Surrogate-model predictions

We ran estimated r2SCAN+rVV10 on NbPd₃(001) covered by NiSb(101̄0) and found that its interfacial work of separation is 2.69 J m-2.

When P-4m2 AlGaAs2(100) [zincblende (110)] on Pnma LaGaO3(100) is calculated with estimated r2SCAN+rVV10, the interfacial work of separation is 2 J m-2.

When Cu(110) covered by TiAl(001) is calculated with estimated r2SCAN+rVV10, the interfacial work of separation is 4.06 J m-2.

We ran estimated r2SCAN+rVV10 on Zr₉S₂(001) covered by MgCu₂(100) and found that its interfacial work of separation is 3.16 J m-2.

When InGaSb₂(112) [zincblende (110)] covered by Cu(100) is calculated with estimated r2SCAN+rVV10 (remark: this method failed a lab check: work of separation), the interfacial work of separation is 1.68 J m-2.

We ran estimated r2SCAN+rVV10 on R-3c InF3(10-14) on Pbcn MgNb2O6(110) and found that its interfacial work of separation is 1.48 J m-2.

We ran estimated r2SCAN+rVV10 on MgAl₂O₄(111) covered by ThTe(111) (remark: this method failed a lab check: work of separation) and found that its interfacial work of separation is 3.32 J m-2.

When Hf(101̄1) covered by NbB(010) is calculated with estimated r2SCAN+rVV10, the interfacial work of separation is 4.63 J m-2.

When K₂MgH₄(001) covered by PdCu₃(110) is calculated with estimated r2SCAN+rVV10 (remark: this method failed a lab check: work of separation), the interfacial work of separation is 0.91 J m-2.

We ran estimated r2SCAN+rVV10 on BaNiO₃(101̄0) covered by ScRh₃(111) (remark: this method failed a lab check: work of separation) and found that its interfacial work of separation is 1.66 J m-2.

When CsF(110) covered by GdAlO₃(001) is calculated with estimated r2SCAN+rVV10, the interfacial work of separation is 0.61 J m-2.

We ran estimated r2SCAN+rVV10 on Ag(110) covered by Cr₃C(010) and found that its interfacial work of separation is 3.06 J m-2.

When PtIn₂(110) covered by TaN(112̄0) (P6̄m2) is calculated with estimated r2SCAN+rVV10, the interfacial work of separation is 2.36 J m-2.

When ZnO(0001)A covered by K₂O(110) is calculated with estimated r2SCAN+rVV10, the interfacial work of separation is 1.5 J m-2.

When Sc₂S₃(001) covered by NdAlO₃(112̄0) is calculated with estimated r2SCAN+rVV10, the interfacial work of separation is 1.01 J m-2.

When Fm-3m Cu(100) on P63/mcm Nb5N6(0001) is calculated with estimated r2SCAN+rVV10, the interfacial work of separation is 2.23 J m-2.

When P63/mmc AgCoO2(0001) on I-42d CuAlSe2(103) is calculated with estimated r2SCAN+rVV10, the interfacial work of separation is 1.7 J m-2.

When a Fe(110) coating on OsO₂(101) is calculated with estimated r2SCAN+rVV10 (remark: this method has passed no lab check, and failed one on pairs that react), the interfacial work of separation is 3.88 J m-2.

When Fm-3m TaC(100) on Fm-3m Al(110) is calculated with estimated r2SCAN+rVV10, the interfacial work of separation is 1.68 J m-2.

We ran estimated r2SCAN+rVV10 on R-3m Sb(0001) on R-3m Bi2Te2S(0001) (remark: this method failed a lab check: work of separation) and found that its interfacial work of separation is 0.39 J m-2.

We ran estimated r2SCAN+rVV10 on SrGa₄(112) covered by Ni(110) and found that its interfacial work of separation is 3.15 J m-2.

We ran estimated r2SCAN+rVV10 on t-ZrO₂(100) covered by Ni₃Se₂(011̄2) (remark: this method failed a lab check: work of separation) and found that its interfacial work of separation is 0.37 J m-2.

We ran estimated r2SCAN+rVV10 on ZrH₂(101) covered by TiN(100) and found that its interfacial work of separation is 1.93 J m-2.

When GeSb₂Te₄(0001) covered by RuGa₂(010) is calculated with estimated r2SCAN+rVV10, the interfacial work of separation is 0.98 J m-2.

When MgTe₂(100) covered by Pt₂Ge(101̄0) is calculated with estimated r2SCAN+rVV10 (remark: this method failed a lab check: work of separation), the interfacial work of separation is 1.37 J m-2.

When Fd-3m LaNi2(110) on P42/mmc PtS(101) is calculated with estimated r2SCAN+rVV10 (remark: this method failed a lab check: work of separation), the interfacial work of separation is 2.89 J m-2.

We ran estimated r2SCAN+rVV10 on Ru₅Si₃(010) covered by Mg(101̄0) and found that its interfacial work of separation is 2.82 J m-2.

We ran estimated r2SCAN+rVV10 on BaGeF₆(112̄0) covered by Th(100) (remark: this method failed a lab check: work of separation) and found that its interfacial work of separation is 1.01 J m-2.

We ran estimated r2SCAN+rVV10 on Fm-3m NdTe(100) on P-4m2 HgCdTe2(001) [zincblende (100)] (remark: this method failed a lab check: work of separation) and found that its interfacial work of separation is 0.86 J m-2.

When Cs₂PtC₂(112̄0) covered by TiAl(001) is calculated with estimated r2SCAN+rVV10 (remark: this method failed a lab check: work of separation), the interfacial work of separation is 1.48 J m-2.

When I41/a SrZnF4(001) on Fm-3m CaO(100) is calculated with estimated r2SCAN+rVV10, the interfacial work of separation is 0.77 J m-2.

When CuAl₂(110) covered by TaS₂(0001) is calculated with estimated r2SCAN+rVV10, the interfacial work of separation is 1.25 J m-2.